Estimates, from a fitted model

compound | ML-estimated band gap [electronvolts]
NaNdRu2O6: 0.22
C0.25Si0.75: 1.13
Tl2CaGeSeO7: 3.86
cubic KMg0.98Tm0.02Br3 (Pm-3m, No. 221): 6.41
rhombohedral K4CdCl5.9Rh0.1 (R-3c, No. 167): 4.44
Ba0.97Sr0.03Se: 3.50
WLi18N3Cl15: 3.54
Cs3PrCl5.46Br0.54: 6.15